Estimates, from a fitted model

# ML-estimated band gap [eV]; ML-estimated enthalpy of formation from the elements [eV/at.]
rhombohedral Al2CaSe6Si (No. 146) = 3.1, -1.16
CrCu0.98Ag0.02Se2 = 0.65, -0.55
CsTbSe4 = 1.7, -1.35
Pd2W3O8 = 1.2, -1.69
BaScAgS3 = 2.2, -1.79
ScSbSe4 = 1.0, -0.87
SbZn3N = 0.54, -0.05
Ho2CAg2O2 = 1.7, -1.76